Approximate values from a learned model.

VZr on hafnium silicate | ML-r2SCAN (remark: a learned potential made the glass) | unrelaxed work of separation: 2.76 J/m²
Pnma LaAsTe(001) on Fm-3m NaBr(100) | ML-r2SCAN+rVV10 with HSE06 band edges | valence offset (film less substrate): 3.44 eV
BeInO₄B (space group Pnma) | ML-HSE06 | estimated band gap: 4.92 eV
MoTiTe₃ (space group Pc) | ML-r2SCAN+rVV10 | formation energy: -0.56 eV per atom
Fm-3m Al(111) on P21/m TaS3(10-1) | ML-r2SCAN+rVV10 (remark: this method failed a lab check) | work of separation: 0.62 J/m²
In₃PO₄ (space group P6₃), native In interstitial, in the growth that favours it most | ML-r2SCAN with HSE06 band edges (remark: further charges may be stable) | formation energy with Fermi level in mid gap: 1.19 eV
Rh₂PdCs₂S₄ (space group Fmmm), Rh/Pd site exchange, charge: 0 | ML-r2SCAN+rVV10 | energy to exchange two nearby atoms: 0.51 eV
ZrTi₄N₄ (space group I4/m), (001) surface plane | an ML model of the study of adsorption in HSE06+D4 (starting from r2SCAN's structures) | adsorption energy of H by HSE06+D4: -0.75 eV
amorphous Bi₃₀.₃Sn₈.₁O₆₁.₆ | ML-r2SCAN with HSE06's shift (remark: a learned potential made the glass; this method failed a lab check) | estimated Tauc gap: 3.04 eV
Sc₆Si₇Rh₂₀ (space group Pma2) | ML-r2SCAN | plasma frequency: 2.23 eV
BiIn₃Sb₂O₉ (space group R3̄c) | ML-DD-r2SCANH with spin-orbit coupling | estimated band gap: 3.77 eV
Cr5Ge (space group P4/mmm) | ML-r2SCAN | resistivity at 300 K: 40.8 μΩ cm
Co4Pt (space group I4/m) | ML-r2SCAN | bulk modulus: 217 GPa
Al₇La₃ (space group Cmcm) | ML-r2SCAN | shear modulus: 40.3 GPa
RhIr₃ (space group Pm3̄n), (210) surface plane | ML-r2SCAN | work function: 5.18 eV
FrIBr₂ (space group R3̄m) | ML-HSE06 | estimated band gap: 2.98 eV
MgGa6Sn (space group Amm2), (051) surface | ML-RPBE | adsorption energy of CO by RPBE: -0.20 eV
AgPtY₂C (space group P4/mmm) | ML-r2SCAN | bulk modulus: 112 GPa
Ag₄ScAs₂ (space group P4₂/mnm), migration of the Ag vacancy, path: the easiest | ML-r2SCAN on a learned potential's paths | migration barrier: 0.26 eV
indium phosphide/GaAs₀.₈₇₅P₀.₁₂₅ heterojunction grown on GaP₀.₇₅Sb₀.₂₅(001) | ML-HSE06 with spin–orbit coupling (remark: this method failed a lab check) | hole barrier from the first layer into the second: -0.21 eV
Co5Ni (space group P-3m1) | ML-r2SCAN | bulk modulus: 217 GPa
NbBiSe₄ (space group Pccn) | ML-DD-r2SCANH with spin-orbit coupling | estimated band gap: 0.65 eV
Ca0.5Pb0.5Zr0.5Ge0.5O3/CaSnO3 on Ca0.5Pb0.5Sn0.5Ti0.5O3(001) | an ML model of a dielectric-dependent hybrid with spin–orbit coupling (remark: this method failed a lab check) | electron barrier from the first layer into the second: -1.29 eV
Bi2SnS4 (space group R-3m), (0001) surface | ML-r2SCAN+D4 | ionization potential: 6.22 eV